Calculated results with some random noise added

Crystal  Symmetry  System  Method  Remark  Result
CuAu-I ordered InGaAs2  P-4m2  complex of a Zn atom occupying a Ga site and a vacant As site, an ordered alloy  approximate HSE06  -  binding energy for all-neutral constituents 1 eV
fluorite-type NiSi2  -  As_Si with a neighbouring V_Si  approximate r2SCAN  -  migration barrier (in all three dimensions) 1.28 eV
GaN  P63mc  migration of interstitial Ag, wurtzite, charge +1  approximate r2SCAN  -  energy barrier for diffusion (excluding formation) (within the (0 0 1) plane) 0.69 eV
monoclinic HfO2  -  nearest-neighbor pair of substitutional Sr on the Hf sublattice and a Sc atom occupying a Hf site  approximate HSE06  the host may rearrange around Sc_Hf–Sr_Hf(-1)  thermodynamic -1/-3 level above the valence band 1.67 eV
4H-SiC  -  complex of Mg occupying one Si site and one P atom in place of a host C atom at nearest-neighbour separation  approximate HSE06  -  transition level above valence band (0/-1) 1.12 eV
cubic GaAs  -  gallium on the arsenic site next to substitutional indium on the gallium sublattice  approximate HSE06  -  transition level above valence band (+1/0) -0.47 eV
monoclinic ZrO2  P21/c  nearest-neighbor pair of an extra, interstitial O atom and a Cl atom occupying an O site  approximate HSE06  -  association energy for Cl_O(0) + O_i(-2) → Cl_O–O_i(-2) 0.61 eV
β-Ga2O3  -  carbon substituting for oxygen beside a carbon atom occupying an oxygen site  approximate HSE06  -  charge-neutral pair binding energy 2.88 eV
zinc-blende SiGe  F-43m  Si monovacancy in the first coordination shell of an empty Ge lattice site, an ordered alloy  approximate HSE06  v_Ge–v_Si can rearrange into a lower defect  energy of the -2/-3 transition below the conduction band bottom -0.75 eV
BN  F-43m  S migration by the interstitial mechanism, zinc-blende, charge +2, unpaired electrons: 2  approximate r2SCAN  If the spin changes on the way, to 0 unpaired electrons, the barrier in r2SCAN could be as low as 4.10 eV; If the spin changes on the way, to 0 unpaired electrons, the barrier in HSE06 could be as low as 4.08 eV  migration barrier (in all three dimensions) 5.02 eV
hafnon, HfSiO4  -  nearest-neighbour configuration of the Si monovacancy and P on the Si sublattice  approximate HSE06  P_Si–v_Si(+1) can rearrange into a lower defect; P_Si–v_Si can rearrange into a lower defect  energy of the +1/0 transition below the conduction band bottom 5.16 eV
diamond (C)  -  N_C-H_i pair  approximate HSE06  -  (+1/0) level measured from the valence band maximum 0.18 eV
2H-MoS2  P63/mmc  Se on S's site next to a vacancy of S  approximate HSE06  Se_S–v_S(-1) has its parts in two layers  binding energy (positive if they attract) (Se_S(0) + v_S(-1) → Se_S–v_S(-1)) -0.12 eV
cubic Sc2O3  Ia-3  complex of a F_O substitution and a Mg atom occupying a Sc site  approximate HSE06  a level of F_O–Mg_Sc(-2) may be missing  charge transition level (0/-2) below the conduction band minimum 0.06 eV
α-quartz SiO2  P3221  Ga on Si's site next to interstitial H  approximate HSE06  -  E_B (neutral) 6.12 eV
w-AlN  -  Si on Al's site next to a vacancy of N  approximate HSE06  -  binding energy (positive if they attract) (between neutral defects) 2.12 eV
Ni  -  F_i, fcc  approximate r2SCAN  -  hopping barrier for long-range diffusion (in all three dimensions) 0.74 eV
CdTe  F-43m  diffusing K interstitials in charge state +1, zinc-blende  approximate HSE06  -  kinetic barrier to long-range diffusion (in all three dimensions) 0.72 eV
silicon  -  S on Si's site next to interstitial Ni  approximate HSE06  S_Si–Ni_i(-1) has rearranged away from the named sites; S_Si–Ni_i(-2) has rearranged away from the named sites; at or just beyond a band edge in HSE06  -1/-2 level, VBM-referenced 1.47 eV
diamond-cubic Ge  -  nearest-neighbor pair of a vacancy on the Ge site and Sn in place of one Ge atom  approximate HSE06  -  E(-1/-2) − E_VBM -0.35 eV
rutile GeO2  -  complex of the V_Ge defect and Sb on the Ge sublattice at nearest-neighbour separation  approximate HSE06  the host may rearrange around Sb_Ge–v_Ge(+1); the host may rearrange around Sb_Ge–v_Ge(0)  +1/0 ionization level above the VBM 1.56 eV
sapphire (Al2O3)  -  Ca occupying one Al site immediately neighbouring the Ti-on-Al substitution  approximate HSE06  -  binding energy for Ca_Al(+1) + Ti_Al(+1) → Ca_Al–Ti_Al(+2) 0.35 eV
InGaZnO4  P2/m  Sn at a site normally held by In and a single Li atom replacing Zn side by side, an ordered alloy  approximate HSE06  -  energy released by the reaction Li_Zn(0) + Sn_In(+1) → Li_Zn–Sn_In(+1) 0.53 eV
zinc-blende InP  -  nearest-neighbor pair of Sn replacing an In atom and a Si atom occupying an In site  approximate HSE06  at or just beyond a band edge in HSE06  transition level for +2/+1 relative to the VBM 1.29 eV